| Formula | Space group | System | Method | Remark | Result |
|---|---|---|---|---|---|
| Mg3N2 | Ia-3 | O on N's site, in the growth that favours it most | ML-r2SCAN with HSE06 band edges | further charges may be stable | formation energy with Fermi level in mid gap -0.46 eV |
| tetragonal In2Se2S | I41md | N dopant on a Se site, under the most favorable growth conditions for the defect | ML-r2SCAN+rVV10 with HSE06 band edges | further charges may be stable | formation energy with Fermi level in mid gap 2.90 eV |
| orthorhombic Bi3SnO7 | C2221 | interstitial Sn, under the most favorable growth conditions for the defect | ML-r2SCAN with HSE06 band edges | further charges may be stable | formation energy with Fermi level in mid gap 2.19 eV |
| CuAlO2 | R-3m | interstitial Mn, in the growth that favours it most | ML-r2SCAN with HSE06 band edges | further charges may be stable | formation energy with Fermi level in mid gap 5.44 eV |
| trigonal Ca2DyNbO6 | P-3m1 | Dy antisite on the Nb site, under the most favorable growth conditions for the defect | ML-r2SCAN with HSE06 band edges | further charges may be stable | formation energy with Fermi level in mid gap 0.14 eV |
| tetragonal YPO4 | I41/amd | Cl dopant on an O site, under the most favorable growth conditions for the defect | ML-r2SCAN with HSE06 band edges | further charges may be stable | formation energy with Fermi level in mid gap 3.02 eV |
| hexagonal SnS2 | P63mc | O dopant on a Sn site | an ML model of the study of a defect (r2SCAN+rVV10, against HSE06's band edges) | further charges may be stable | defect's formation energy in mid-gap, under the growth that favours it 2.31 eV |
| AlP | F-43m | interstitial Ni | an ML model of the study of a defect (r2SCAN, against HSE06's band edges) | further charges may be stable | defect's formation energy in mid-gap, under the growth that favours it 1.64 eV |